| Crystal | Functional | Remark | Result |
|---|---|---|---|
| interface of β-AlGaO3 with β-Ga0.5Al1.5O3, (001) orientation, at the in-plane lattice constant of β-Al0.5Ga1.5O3 | an ML model of a dielectric-dependent hybrid + spin-orbit coupling | this method failed a lab check | conduction band offset of β-Al1.5Ga0.5O3 with respect to β-AlGaO3 0.38 eV |
| interface of Sr0.5Ba0.5TiO3 with NaSb0.75Ta0.25O3, (001) orientation, at the in-plane lattice constant of GdScO3 | an ML model of a dielectric-dependent hybrid + spin-orbit coupling | this method failed a lab check | conduction band offset of NaTa0.25Sb0.75O3 with respect to Ba0.5Sr0.5TiO3 -0.30 eV |
| interface of Na0.5K0.5TaO3 with LaY0.5Al0.5O3, (001) orientation, at the in-plane lattice constant of LaAl0.25Y0.75O3 | an ML model of a dielectric-dependent hybrid + spin-orbit coupling | this method failed a lab check | conduction band offset of LaAl0.5Y0.5O3 with respect to K0.5Na0.5TaO3 2.84 eV |
| β-AlIn0.25Ga0.75O3/β-Al1.25In0.25Ga0.5O3 on β-Al0.5Ga1.5O3(001) | an ML model of a dielectric-dependent hybrid + spin-orbit coupling | this method failed a lab check | conduction band offset of β-Al1.25In0.25Ga0.5O3 with respect to β-AlIn0.25Ga0.75O3 0.13 eV |
| La0.5Y0.5Al0.25Sc0.75O3/SrSnO3 on BiScO3(001) | an ML model of a dielectric-dependent hybrid + spin-orbit coupling | this method failed a lab check | conduction band offset of SrSnO3 with respect to La0.5Y0.5Al0.25Sc0.75O3 -2.66 eV |
| interface of NaSbO3 with LaSc0.75Al0.25O3, (001) orientation, at the in-plane lattice constant of PbHfO3 | an ML model of a dielectric-dependent hybrid + spin-orbit coupling | this method failed a lab check | conduction band offset of LaAl0.25Sc0.75O3 with respect to NaSbO3 3.91 eV |
| interface of Pb0.5Sr0.5SnO3 with YInO3, (001) orientation, at the in-plane lattice constant of Sr0.5Ca0.5HfO3 | an ML model of a dielectric-dependent hybrid + spin-orbit coupling | this method failed a lab check | conduction band offset of YInO3 with respect to Sr0.5Pb0.5SnO3 1.21 eV |
| interface of Pb0.5Sr0.5GeO3 with CaTiO3, (001) orientation, at the in-plane lattice constant of PbTiO3 | an ML model of a dielectric-dependent hybrid + spin-orbit coupling | this method failed a lab check | conduction band offset of CaTiO3 with respect to Sr0.5Pb0.5GeO3 1.79 eV |
| SrTiO3/NaNb0.75Sb0.25O3 on LaAl0.5Y0.5O3(001) | an ML model of a dielectric-dependent hybrid + spin-orbit coupling | this method failed a lab check | conduction band offset of NaNb0.75Sb0.25O3 with respect to SrTiO3 -0.33 eV |
| interface of LaGaO3 with NaSbO3, (001) orientation, at the in-plane lattice constant of K0.5Ag0.5Ta0.75Sb0.25O3 | an ML model of a dielectric-dependent hybrid + spin-orbit coupling | this method failed a lab check | conduction band offset of NaSbO3 with respect to LaGaO3 -3.24 eV |
| interface of Ba0.5Ca0.5Hf0.25Sn0.75O3 with CaHfO3, (001) orientation, at the in-plane lattice constant of NdScO3 | an ML model of a dielectric-dependent hybrid + spin-orbit coupling | this method failed a lab check | conduction band offset of CaHfO3 with respect to Ba0.5Ca0.5Hf0.25Sn0.75O3 1.82 eV |
| LaYO3/BaSn0.25Ti0.75O3 on Ba0.5Sr0.5ZrO3(001) | an ML model of a dielectric-dependent hybrid + spin-orbit coupling | this method failed a lab check | conduction band offset of BaSn0.25Ti0.75O3 with respect to LaYO3 -3.35 eV |
| interface of LaIn0.75Ga0.25O3 with Pb0.5Sr0.5TiO3, (001) orientation, at the in-plane lattice constant of NaTaO3 | an ML model of a dielectric-dependent hybrid + spin-orbit coupling | this method failed a lab check | conduction band offset of Sr0.5Pb0.5TiO3 with respect to LaGa0.25In0.75O3 -1.78 eV |
| interface of LaSc0.25Ga0.75O3 with PbSnO3, (001) orientation, at the in-plane lattice constant of K0.5Ag0.5TaO3 | an ML model of a dielectric-dependent hybrid + spin-orbit coupling | this method failed a lab check | conduction band offset of PbSnO3 with respect to LaGa0.75Sc0.25O3 -2.70 eV |
| interface of Bi0.5La0.5ScO3 with SrSnO3, (001) orientation, at the in-plane lattice constant of LSAT | an ML model of a dielectric-dependent hybrid + spin-orbit coupling | this method failed a lab check | conduction band offset of SrSnO3 with respect to La0.5Bi0.5ScO3 -0.63 eV |
| interface of β-Al1.25In0.25Ga0.5O3 with β-Ga0.75Al1.25O3, (001) orientation, at the in-plane lattice constant of β-Al1.25In0.5Ga0.25O3 | an ML model of a dielectric-dependent hybrid + spin-orbit coupling | this method failed a lab check | conduction band offset of β-Al1.25Ga0.75O3 with respect to β-Al1.25In0.25Ga0.5O3 0.42 eV |
| interface of β-Al1.25In0.25Ga0.5O3 with β-Al0.5In0.25Ga1.25O3, (010) orientation, at the in-plane lattice constant of β-Al0.5Ga1.5O3 | an ML model of a dielectric-dependent hybrid + spin-orbit coupling | this method failed a lab check | conduction band offset of β-Al0.5In0.25Ga1.25O3 with respect to β-Al1.25In0.25Ga0.5O3 -0.54 eV |
| interface of β-Ga0.75Sc1.25O3 with β-Ga1.75Al0.25O3, (−201) orientation, at the in-plane lattice constant of β-Al1.25In0.25Ga0.5O3 | an ML model of a dielectric-dependent hybrid + spin-orbit coupling | this method failed a lab check | conduction band offset of β-Al0.25Ga1.75O3 with respect to β-Sc1.25Ga0.75O3 -1.09 eV |
| Sr0.5Pb0.5Hf0.75Ge0.25O3/La0.5Bi0.5ScO3 on La0.5Y0.5Al0.25Lu0.75O3(001) | an ML model of a dielectric-dependent hybrid + spin-orbit coupling | this method failed a lab check | conduction band offset of La0.5Bi0.5ScO3 with respect to Sr0.5Pb0.5Hf0.75Ge0.25O3 -0.30 eV |
| interface of CaZrO3 with PbTiO3, (001) orientation, at the in-plane lattice constant of CaTiO3 | an ML model of a dielectric-dependent hybrid + spin-orbit coupling | this method failed a lab check | conduction band offset of PbTiO3 with respect to CaZrO3 -2.27 eV |
| interface of SrTi0.25Hf0.75O3 with CaHfO3, (001) orientation, at the in-plane lattice constant of BaSnO3 | an ML model of a dielectric-dependent hybrid + spin-orbit coupling | this method failed a lab check | conduction band offset of CaHfO3 with respect to SrHf0.75Ti0.25O3 1.53 eV |
| interface of β-AlGa0.5In0.5O3 with β-AlGa0.75In0.25O3, (010) orientation, at the in-plane lattice constant of β-Al1.25In0.25Ga0.5O3 | an ML model of a dielectric-dependent hybrid + spin-orbit coupling | this method failed a lab check | conduction band offset of β-AlIn0.25Ga0.75O3 with respect to β-AlIn0.5Ga0.5O3 0.64 eV |
| interface of Ag0.5K0.5TaO3 with NaSbO3, (001) orientation, at the in-plane lattice constant of CaZrO3 | an ML model of a dielectric-dependent hybrid + spin-orbit coupling | this method failed a lab check | conduction band offset of NaSbO3 with respect to K0.5Ag0.5TaO3 -1.36 eV |
| interface of PbGe0.75Ti0.25O3 with KNbO3, (001) orientation, at the in-plane lattice constant of KTaO3 | an ML model of a dielectric-dependent hybrid + spin-orbit coupling | this method failed a lab check | conduction band offset of KNbO3 with respect to PbTi0.25Ge0.75O3 -0.44 eV |
| Ba0.5Pb0.5Hf0.25Ti0.75O3/LaAl0.5Y0.5O3 on BiSc0.75In0.25O3(001) | an ML model of a dielectric-dependent hybrid + spin-orbit coupling | this method failed a lab check | conduction band offset of LaAl0.5Y0.5O3 with respect to Ba0.5Pb0.5Hf0.25Ti0.75O3 3.25 eV |
| interface of CaHfO3 with SrTiO3, (001) orientation, at the in-plane lattice constant of Ca0.5Pb0.5HfO3 | an ML model of a dielectric-dependent hybrid + spin-orbit coupling | this method failed a lab check | conduction band offset of SrTiO3 with respect to CaHfO3 -2.57 eV |
| interface of β-Ga1.25Al0.75O3 with β-Al1.5In0.25Ga0.25O3, (010) orientation, at the in-plane lattice constant of β-Al0.25Ga1.75O3 | an ML model of a dielectric-dependent hybrid + spin-orbit coupling | this method failed a lab check | conduction band offset of β-Al1.5In0.25Ga0.25O3 with respect to β-Al0.75Ga1.25O3 0.18 eV |
| interface of PbSn0.25Zr0.75O3 with Pb0.5Ba0.5SnO3, (001) orientation, at the in-plane lattice constant of SrZr0.75Sn0.25O3 | an ML model of a dielectric-dependent hybrid + spin-orbit coupling | this method failed a lab check | conduction band offset of Ba0.5Pb0.5SnO3 with respect to PbZr0.75Sn0.25O3 -1.19 eV |
| interface of KSb0.25Nb0.75O3 with Pb0.5Sr0.5HfO3, (001) orientation, at the in-plane lattice constant of LaGaO3 | an ML model of a dielectric-dependent hybrid + spin-orbit coupling | this method failed a lab check | conduction band offset of Sr0.5Pb0.5HfO3 with respect to KNb0.75Sb0.25O3 1.91 eV |
| interface of YSc0.5Al0.5O3 with K0.5Ag0.5Ta0.5Nb0.5O3, (001) orientation, at the in-plane lattice constant of SrTiO3 | an ML model of a dielectric-dependent hybrid + spin-orbit coupling | this method failed a lab check | conduction band offset of K0.5Ag0.5Ta0.5Nb0.5O3 with respect to YAl0.5Sc0.5O3 -3.33 eV |
| LaLuO3/BaSnO3 on SrSn0.25Ti0.75O3(001) | an ML model of a dielectric-dependent hybrid + spin-orbit coupling | this method failed a lab check | conduction band offset of BaSnO3 with respect to LaLuO3 -4.00 eV |
| interface of PbHf0.5Zr0.5O3 with PbZrO3, (001) orientation, at the in-plane lattice constant of LaInO3 | an ML model of a dielectric-dependent hybrid + spin-orbit coupling | this method failed a lab check | conduction band offset of PbZrO3 with respect to PbZr0.5Hf0.5O3 0.03 eV |